GeOS in No. 12 by ML-HSE -> predicted band gap 3.16 eV